Estimates, from a fitted model

# ML-estimated work function [electronvolts]
ZrS1.3Se0.7, 5.30
Ca0.08La0.92B5.86, 2.78
TaCsN2, 3.26
La0.97Sr0.03B5.86, 2.82
CoB2 (cobalt diboride), 5.13
BaNi3O, 2.89
K2PtC4S4O4, 4.70
Pr2TeSe2, 4.43
BiSbTeS2, 5.25
Sr3ZnO (Pm-3m), 2.63
CaIn2Co2S7, 4.78
Fe0.2Ru0.8, 4.98
Nb3Sb4, 4.47
Bi1.72Sb0.28Te1.85Se1.15, 5.09
SnMo3Se, 4.46
La0.41Sr0.59B6, 2.59
CrGeSe4, 5.05
PrB2.348O3.522, 4.04
Ta2SiS4, 4.72
C6Te, 4.65
Yb0.8La0.2B5.86, 3.18
Zn(AsS2)2, 5.36
Ba6Zr3In2S15, 4.43
Cr2BN3, 4.64
MgPO3, 5.04
Sb2SeO2, 5.00
tetragonal ordered Al0.5Ga0.5Se (I4/mcm), 5.25
monoclinic H8SnC6I4N4 (C2/c), 5.00
RbRu2Si2, 1.50
Ho0.1Ta0.9, 3.68
FeGe6, 4.68
TlMnTe2, 4.53